ML estimates (not simulated directly):

monoclinic C2Cl5LaN4Sr3 (Cm, No. 8); ML-r2SCAN meta-GGA; hole mass: 6.2 m_e
C18H12CoN2Se2 (P21/c); ML-r2SCAN+rVV10; hole mass: 8.2 m_e
monoclinic CaCs2F10NpPb (P2/c, No. 13); ML-r2SCAN meta-GGA; hole mass: 46 m_e
rhombohedral Bi7Co3IO13 (R3c, No. 161); ML-r2SCAN+U; hole mass: 7.4 m_e
rhombohedral Bi2Mg2Se5 (R3m, No. 160); ML-r2SCAN+rVV10; hole mass: 0.69 m_e
monoclinic CaO8TiV2 (C2/m, No. 12); ML-r2SCAN meta-GGA; hole mass: 2.41 m_e
rhombohedral Ag3Bi2Cs3 (R-3m, No. 166); ML-r2SCAN+rVV10; hole mass: 0.89 m_e
monoclinic O9Sr3Ti2Zr (Cc, No. 9); ML-r2SCAN meta-GGA; hole mass: 2.45 m_e
NaMg2VF8 (Cmmm); ML-r2SCAN+U; hole mass: 34 m_e
ZnV3O8 (P-1); ML-r2SCAN meta-GGA; hole mass: 7.5 m_e
hexagonal Cl3I4Nb3Se (P6_3/mcm, No. 193); ML-r2SCAN+rVV10; hole mass: 6.2 m_e
monoclinic Ba2O5U (P2_1/c, No. 14); ML-HSE06 with spin-orbit coupling where it matters, averaged at 300 K, over all directions; mean hole mass in HSE06: 4.8 mₑ
K2NpPuSe4 (P2/m); ML-r2SCAN+rVV10; hole mass: 0.94 m_e
orthorhombic AsO5Sr2 (Cmcm, No. 63); ML-r2SCAN meta-GGA; hole mass: 3.6 m_e
orthorhombic C24H24N10O2Pd (Pmn2_1, No. 31); ML-r2SCAN+rVV10; hole mass: 8.0 m_e
AgAuI2 (C2/m); ML-r2SCAN+rVV10; hole mass: 0.80 m_e
tetragonal Cs2O13Pa2Sn2Sr3 (I4/mmm, No. 139); ML-r2SCAN meta-GGA; hole mass: 2.11 m_e
SrGe2O5 (Cmce); ML-r2SCAN meta-GGA; hole mass: 2.66 m_e
orthorhombic ClH (Cmc2_1, No. 36); ML-r2SCAN+rVV10; hole mass: 2.30 m_e
hexagonal BeCd2O3 (P6_3mc, No. 186); ML-r2SCAN meta-GGA; hole mass: 1.91 m_e
RbTe6HO4I2·2H2O (P21/c); ML-r2SCAN+rVV10; hole mass: 1.19 m_e
rhombohedral Cr2O7Tl2 (R3m, No. 160); ML-HSE06 hybrid DFT; hole mass: 3.06 m_e
tetragonal F6Na2Ru (P4_2/mnm, No. 136); ML-r2SCAN meta-GGA; hole mass: 26.8 m_e
C12H24F4CuFe6O8S2 (P-1); ML-r2SCAN+rVV10; hole mass: 28.4 m_e
monoclinic FeNbO8W2 (P2_1/c, No. 14); ML-r2SCAN+U; hole mass: 6.7 m_e
MgNb2Rh3Sn3 (Cc); ML-r2SCAN meta-GGA; hole mass: 1.96 m_e
monoclinic Al3K2PbTe5 (P2/c, No. 13); ML-r2SCAN+rVV10; hole mass: 1.02 m_e
NO2F (C2/c); ML-r2SCAN+rVV10; hole mass: 10.4 m_e
orthorhombic AsFO2 (Ima2, No. 46); ML-r2SCAN meta-GGA; hole mass: 3.7 m_e
orthorhombic F2ORu (Pca2_1, No. 29); ML-r2SCAN+rVV10; hole mass: 7.3 m_e
monoclinic F12In2Si (Cm, No. 8); ML-r2SCAN+rVV10; hole mass: 16.3 m_e
triclinic CaO8PaPdTl (P-1, No. 2); ML-r2SCAN+U; hole mass: 4.1 m_e